Wherever a method is named below, the value is a machine-learned estimate of what it would give, not a calculation or measurement. Some random noise has been added.

Note that the ML-predicted DFT-HSE06 binding energy (positive if they attract) (between neutral defects) for Br on a lattice site paired with an interstitial H atom (Br_{Si}–H_{i}) in diamond cubic silicon is 2.2 eV.
The ML-predicted DFT-HSE06 number for the binding energy (positive if they attract) (between neutral defects) of the lithium-carbon pair (Li(i)–C(Ge)) in Ge (germanium) is about 0.30 eV.
In the case of a Na–vacancy defect pair (Na_Zn–V_Te) in zinc-blende ZnTe, the binding energy of the complex for neutral pair from neutral constituents (energy cost of separating the pair) from ML-predicted DFT-HSE06 is 2.8 eV.
Modelling a-Al2Mg2O5 on silicon(100) with Ga at a site normally held by Si at the interface (remark: an idealized interface; a learned potential made the glass) with ML-predicted DFT-r2SCAN, one finds that the interface segregation energy (referenced to the dopant inside the semiconductor, negative if the best interface site attracts it) is 0.1 eV.
ML-predicted DFT-HSE06 | Sc on Zn's site next to interstitial Pd in wurtzite ZnO (P63mc) | binding energy for neutral pair from neutral constituents (energy cost of separating the pair) | about 0.7 eV
Evaluating the interfacial work of separation for tin(100) on Mo-ended strontium molybdate(IV) (001) (cubic perovskite type) with a sheet density of 9.6e14 Mn atoms per cm² where the two meet (remark: not checked against measurements) with ML-predicted DFT-r2SCAN gives 2.2 J/m^2.
Using ML-predicted DFT-r2SCAN, we find that the minimum segregation energy (interface minus semiconductor interior, at the most favourable site) for one Mo atom in an interstitial position at the interface of silicon(100) with an overlayer of nickel germanide (remark: an idealized interface) is -1.9 eV.
What does ML-predicted DFT-HSE06 give for the binding energy for neutral defects (energy cost of separating the pair) of a Cu–La defect pair (Cu_i–La_Si) in zincblende Si0.5Ge0.5 (chemically ordered alloy)? about 2.09 eV.
According to ML-predicted DFT-HSE06, the Eb (positive means attraction) for neutral pair from neutral constituents for a defect pair of Na at an interstitial site and N at an interstitial site (Na_{i}–N_{i}) in monoclinic hafnium(IV) oxide (#14) equals about 3.9 eV.
ML-predicted DFT-HSE06 | interstitial Pt held at the dopant-decorated vacancy Bi4V in α-Ge | trapping energy (energy released when the neutral cluster binds one more neutral interstitial) | 0.98 eV
Checked the ML-predicted DFT-HSE06 interstitial detachment energy (cost of moving the added interstitial far from the cluster, all species neutral) for a cluster of two Zn substituted next to a vacancy in germanium (Ge) after capturing an extra Na atom between lattice sites and got about 2.0 eV.
In this work, the work of separation (relaxed, with the impurity staying on whichever surface gives the lower energy) for the iridium(001)/gallium oxide (11-20) (corundum structure) interface after the addition of O at a dose of 6.5e14 cm^-2 (remark: this method failed a lab check: a work of adhesion's change between two substrates) at the ML-predicted r2SCAN+rVV10 level is 1.7 J/m^2.
The ML-predicted DFT-HSE06 number for the binding energy (positive if they attract) (between neutral defects) of the Cr_{i}–C_{i} center in c-boron nitride is about 5.12 eV.
ML-predicted DFT-r2SCAN work of separation after relaxation for a layer of rhodium(001) on a substrate of O-ended PdCoO2(0001) (delafossite type) with Zr at an areal density of 4.9 nm^-2 sandwiched between them (remark: not checked against measurements): 3.79 J/m^2.
